Surrogate-model predictions

Calculations on diffusion of interstitial In in 4H-silicon carbide in #186 (+1 charge state) with ML-r2SCAN yield a migration barrier of 2.22 eV.
With estimated HSE06, we obtain for the As–Te complex (As_Hf–Te_O) in monoclinic hafnium oxide in #14 (remark: shallow levels aren't counted) an ε(+7/+5) − E_v of 0.51 eV.